{"formula": "CsNa2YCl6", "sg": "R3", "xc": "ML-r²SCAN", "clamped-ion permittivity ε∞ computed with the r2SCAN functional": 2.50}
{"formula": "AlGa2InO6", "sg": "P2_1/m, No. 11", "xc": "ML-r²SCAN", "high-frequency relative permittivity": 3.69}
{"formula": "Ag2HgS2Se2Si", "sg": "C2, No. 5", "xc": "ML-HSE", "high-frequency relative permittivity": 6.77}
{"formula": "Li2HfWO6", "sg": "Pc", "xc": "ML-r²SCAN", "high-frequency relative permittivity": 4.52}
{"formula": "B2Cu3O12ScY3", "sg": "C2/c, No. 15", "xc": "ML-r²SCAN", "high-frequency relative permittivity": 4.47}
{"formula": "O3TaTl", "sg": "R3m, No. 160", "xc": "ML-r²SCAN", "high-frequency relative permittivity": 6.34}
{"formula": "Ba2Sr3Sc10Te8Se12", "sg": "P4/nmm", "xc": "ML-HSE", "high-frequency relative permittivity": 7.54}
{"formula": "F44Pa4Sr7W", "sg": "P1, No. 1", "xc": "ML-r²SCAN", "high-frequency relative permittivity": 2.39}
{"formula": "AgSnAsS4", "sg": "Imma", "xc": "ML-r²SCAN", "clamped-ion permittivity ε∞ computed with the r2SCAN functional": 10.1}
{"formula": "IrSSb", "sg": "P2_13, No. 198", "xc": "ML-HSE", "high-frequency relative permittivity": 13.2}
{"formula": "NbO4V", "sg": "I4_1/a, No. 88", "xc": "ML-HSE", "high-frequency relative permittivity": 5.83}
{"formula": "RaSrHOsO6", "sg": "R3", "xc": "ML-HSE", "high-frequency relative permittivity": 4.70}
{"formula": "Bi7K3Na11Rb3Sn", "sg": "P31m, No. 157", "xc": "ML-HSE", "high-frequency relative permittivity": 8.2}
{"formula": "HgMg3Se4", "sg": "Pmn2_1, No. 31", "xc": "ML-HSEsol", "high-frequency relative permittivity": 5.03}
{"formula": "trizinc divanadate", "sg": "R-3m, No. 166", "xc": "ML-HSE", "high-frequency relative permittivity": 4.27}
{"formula": "TaZnIn2CoTe6", "sg": "Cm", "xc": "ML-r²SCAN", "clamped-ion permittivity ε∞ computed with the r2SCAN functional": 13.2}
{"formula": "GaBO3", "sg": "R-3c", "xc": "ML-HSE", "high-frequency relative permittivity": 3.33}
{"formula": "La2O11Sn4", "sg": "P6_3/m, No. 176", "xc": "ML-HSE06, on the structure from r²SCAN", "ε∞ (HSE06)": 3.61}
{"formula": "AsCrCs4Np2O15", "sg": "R-3, No. 148", "xc": "ML-r²SCAN and r²SCAN+rVV10", "high-frequency relative permittivity": 3.97}
{"formula": "B6Ge2Sr", "sg": "R3m, No. 160", "xc": "ML-r²SCAN", "clamped-ion permittivity ε∞ computed with the r2SCAN functional": 8.3}
{"formula": "AlAs2Li3", "sg": "P-3m1, No. 164", "xc": "ML-HSE", "high-frequency relative permittivity": 8.01}
{"formula": "Ba2CeFe2O6", "sg": "R-3m, No. 166", "xc": "ML-HSE06, on the structure from r²SCAN+U", "high-frequency relative permittivity": 4.53}
{"formula": "Ag9Na6O20Ta5", "sg": "P-1, No. 2", "xc": "ML-HSE", "high-frequency relative permittivity": 4.15}
{"formula": "LaMg2GaSi2O9", "sg": "P-1", "xc": "ML-r²SCAN", "clamped-ion permittivity ε∞ computed with the r2SCAN functional": 3.16}
{"formula": "Ba3LaTe6Y", "sg": "R-3c, No. 167", "xc": "ML-r²SCAN and r²SCAN+rVV10", "high-frequency relative permittivity": 6.82}
{"formula": "Ag24NbP7Se32", "sg": "Cm", "xc": "ML-r²SCAN", "high-frequency relative permittivity": 8.2}
{"formula": "Cu2Pb6S6Se2Sr", "sg": "P1, No. 1", "xc": "ML-r²SCAN", "high-frequency relative permittivity": 12.0}
{"formula": "O25Ti6Tl8Zn", "sg": "Pnma, No. 62", "xc": "ML-r²SCANh", "high-frequency relative permittivity": 6.24}
{"formula": "As2MgP2Si2Sr", "sg": "P4/mmm, No. 123", "xc": "ML-HSE", "high-frequency relative permittivity": 8.8}
{"formula": "Bi4Ga15In5P16", "sg": "Pm, No. 6", "xc": "ML-HSE", "high-frequency relative permittivity": 11.2}
{"formula": "AlLiSSe", "sg": "Pna2_1, No. 33", "xc": "ML-r²SCAN", "clamped-ion permittivity ε∞ computed with the r2SCAN functional": 4.28}
{"formula": "Ag9AuCo2F18", "sg": "P321, No. 150", "xc": "ML-r²SCAN+U and HSE06", "high-frequency relative permittivity": 3.42}